Estimates, from a fitted model

For each compound: ML-estimated elastic constant C11 [GPa]; ML-estimated formation enthalpy [eV atom⁻¹]; ML-estimated θ_D [kelvins]; ML-estimated volume per atom [Å³]
Al$_{23}$Co$_{23}$Ni$_{54}$ intermetallic (Fm$\bar{3}$m), 220, -0.36, 440, 11.5
CoBr (cobalt bromide), 53, -0.48, 168, 22
Zn$_3$Co$_6$Ag$_4$O$_{14}$ (zinc cobalt silver oxide), 270, -1.17, 374, 10.6
Na3BiSe3, 42, -0.93, 190, 26
PbS2, 79, -0.36, 206, 24
Li$_{0.92}$K$_{0.08}$Ni$_{0.25}$Cu$_{0.25}$Mn$_{1.5}$O$_4$, 210, -1.92, 516, 10.0
NaCdF$_3$ (sodium cadmium fluoride), 120, -2.62, 326, 13.7
Al0.51Ti0.49, 190, -0.38, 542, 16.4